Task: estimate the ML-r2SCAN+rVV10 with HSE06 band edges result for the tetragonal cesium azide (110)/monoclinic ditellurium pentoxide (100) interface.
Answer: valence band lineup (CsN₃ measured from Te₂O₅) 2.09 eV

Q: What does ML-r2SCAN+rVV10 with HSE06 band edges give for the cubic lanthanum nitride (100)/trigonal silicon nitride (101̄0) interface?
A: The valence band lineup (LaN measured from Si₃N₄) is 1.34 eV.

Q: What does ML-r2SCAN+rVV10 with HSE06 band edges give for Fm-3m CaS(100) on F-43m AlP(100)?
A: The valence band lineup (CaS measured from AlP) is -1.22 eV.

Q: What does ML-r2SCAN+rVV10 with HSE06 band edges give for the cubic thallium chloride (100)/cubic polonium dioxide (111) interface?
A: The valence band lineup (TlCl measured from PoO₂) is 1.49 eV.

Q: What does ML-r2SCAN+rVV10 with HSE06 band edges give for the tetragonal barium tungstate (101)/cubic iron monosilicide (100) interface?
A: The valence band lineup (BaWO₄ measured from FeSi) is -3.70 eV.

Q: What does ML-r2SCAN+rVV10 with HSE06 band edges give for the cubic potassium magnesium fluoride (110)/monoclinic Gd₃BiO₃(100) interface (remark: 4f levels left out)?
A: The valence band lineup (KMgF₃ measured from Gd₃BiO₃) is -7.25 eV.

Q: What does ML-r2SCAN+rVV10 with HSE06 band edges give for P4/nmm LaOF(101) on R-3m RbPrSe2(0001) (remark: 4f levels left out)?
A: The valence band lineup (LaOF measured from RbPrSe₂) is -3.98 eV.

Q: What does ML-r2SCAN+rVV10 with HSE06 band edges give for the cubic boron phosphide (110)/orthorhombic bismuth niobate (010) interface?
A: The valence band lineup (BP measured from BiNbO₄) is 0.39 eV.

Q: What does ML-r2SCAN+rVV10 with HSE06 band edges give for the tetragonal CaZnF₄(001)/cubic magnesium sulfide (100) interface, coincidence cell 2?
A: The valence band lineup (CaZnF₄ measured from MgS) is -4.26 eV.

Task: estimate the ML-r2SCAN+rVV10 with HSE06 band edges result for the orthorhombic Si₂CN₄(100)/rhombohedral potassium nitrate (112̄0) interface.
Answer: valence band lineup (Si₂CN₄ measured from KNO₃) 1.63 eV

Task: estimate the ML-r2SCAN+rVV10 with HSE06 band edges result for the orthorhombic potassium peroxide (111)/rhombohedral barium titanate (112̄0) interface.
Answer: valence band lineup (KO measured from BaTiO₃) 2.18 eV

Task: estimate the ML-r2SCAN+rVV10 with HSE06 band edges result for the rhombohedral molybdenum disulfide (0001)/orthorhombic Ag₂BaSnS₄(010) interface.
Answer: valence band lineup (MoS₂ measured from Ag₂BaSnS₄) -0.27 eV

Q: What does ML-r2SCAN+rVV10 with HSE06 band edges give for the trigonal zirconium disulfide (0001)/monoclinic arsenic triselenide (010) interface?
A: The valence band lineup (ZrS₂ measured from As₂Se₃) is -1.00 eV.

Q: What does ML-r2SCAN+rVV10 with HSE06 band edges give for I-42d ZnSnP2(101) on R-3c Al2O3(11-23), fit 2?
A: The valence band lineup (ZnSnP₂ measured from Al₂O₃) is 2.91 eV.

Task: estimate the ML-r2SCAN+rVV10 with HSE06 band edges result for P-3m1 HfSe2(0001) on I222 Ag2BaSnSe4(010), fit 2.
Answer: valence band lineup (HfSe₂ measured from Ag₂BaSnSe₄) -0.71 eV

Q: What does ML-r2SCAN+rVV10 with HSE06 band edges give for the cubic Ca₃SnO(110)/tetragonal barium titanate (100) interface?
A: The valence band lineup (Ca₃SnO measured from BaTiO₃) is 3.80 eV.

Task: estimate the ML-r2SCAN+rVV10 with HSE06 band edges result for the tetragonal lanthanum oxybromide (001)/trigonal Ge₂As₂Te₅(0001) interface.
Answer: valence band lineup (LaOBr measured from Ge₂As₂Te₅) -3.03 eV

Q: What does ML-r2SCAN+rVV10 with HSE06 band edges give for the cubic aluminum arsenide (110)/orthorhombic bismuth sulfide (100) interface?
A: The valence band lineup (AlAs measured from Bi₂S₃) is 1.08 eV.

Q: What does ML-r2SCAN+rVV10 with HSE06 band edges give for the silica(101) [P4₃2₁2]/orthorhombic silver sulfate (011) interface?
A: The valence band lineup (SiO₂ measured from Ag₂SO₄) is -1.89 eV.

Q: What does ML-r2SCAN+rVV10 with HSE06 band edges give for the cubic titanium cobalt antimonide (110)/tetragonal Cu₂HgSiTe₄(001) interface?
A: The valence band lineup (TiCoSb measured from Cu₂HgSiTe₄) is -0.25 eV.

Q: What does ML-r2SCAN+rVV10 with HSE06 band edges give for the orthorhombic CaPtO₃(001)/hexagonal aluminum nitride (101̄0) interface?
A: The valence band lineup (CaPtO₃ measured from AlN) is -0.01 eV.

Q: What does ML-r2SCAN+rVV10 with HSE06 band edges give for the orthorhombic magnesium niobate (100)/rhombohedral manganese titanate (0001) interface?
A: The valence band lineup (MgNb₂O₆ measured from MnTiO₃) is -1.99 eV.

Q: What does ML-r2SCAN+rVV10 with HSE06 band edges give for the orthorhombic indium(I) bromide (010)/cubic potassium chloride (100) interface, coincidence cell 2?
A: The valence band lineup (InBr measured from KCl) is 2.96 eV.

Task: estimate the ML-r2SCAN+rVV10 with HSE06 band edges result for the rhombohedral molybdenum disulfide (0001)/monoclinic arsenic triselenide (010) interface.
Answer: valence band lineup (MoS₂ measured from As₂Se₃) 0.00 eV

Q: What does ML-r2SCAN+rVV10 with HSE06 band edges give for the orthorhombic barium iodide (101)/orthorhombic barium titanate (100) interface?
A: The valence band lineup (BaI₂ measured from BaTiO₃) is 1.80 eV.

Task: estimate the ML-r2SCAN+rVV10 with HSE06 band edges result for the cubic calcium sulfide (100)/tetragonal barium ditelluride (100) interface.
Answer: valence band lineup (CaS measured from BaTe₂) -1.62 eV

Task: estimate the ML-r2SCAN+rVV10 with HSE06 band edges result for R3m BaTiO3(11-20) on P4/nmm LaCuOSe(102).
Answer: valence band lineup (BaTiO₃ measured from LaCuOSe) -2.86 eV

Q: What does ML-r2SCAN+rVV10 with HSE06 band edges give for the cubic germanium(100)/tetragonal copper zinc germanium sulfide (001) interface?
A: The valence band lineup (Ge measured from Cu₂ZnGeS₄) is 1.00 eV.

Task: estimate the ML-r2SCAN+rVV10 with HSE06 band edges result for the tetragonal zinc antimonate (100)/orthorhombic CaNb₂O₄(100) interface.
Answer: valence band lineup (ZnSb₂O₆ measured from CaNb₂O₄) -2.96 eV

Task: estimate the ML-r2SCAN+rVV10 with HSE06 band edges result for the trigonal SrZn₂P₂(0001)/cubic lithium fluoride (100) interface.
Answer: valence band lineup (SrZn₂P₂ measured from LiF) 5.50 eV

Q: What does ML-r2SCAN+rVV10 with HSE06 band edges give for the cubic bismuth stannate (110)/tetragonal copper gallium diselenide (110) interface?
A: The valence band lineup (Bi₂Sn₂O₇ measured from CuGaSe₂) is -2.22 eV.

Q: What does ML-r2SCAN+rVV10 with HSE06 band edges give for P4/nmm ThOSe(001) on R-3m B6As(0001), fit 2?
A: The valence band lineup (ThOSe measured from B₆As) is 0.59 eV.